Calculated results with some random noise added

ferroelectric orthorhombic hafnium(IV) oxide, strontium–vacancy defect pair (Sr(Hf)–v(O))
functional: approximate hybrid DFT (HSE06)
E_b (Fermi level in the middle of the gap, isolated defects minus complex): 1.66 eV

α-Al2O3 (R-3c), Mg on Al's site next to Y on Al's site
functional: approximate hybrid DFT (HSE06)
E_b ((Mg(Al)–Y(Al))^{×} from Mg(Al)^{×} + Y(Al)^{×}, isolated defects minus complex): 0.01 eV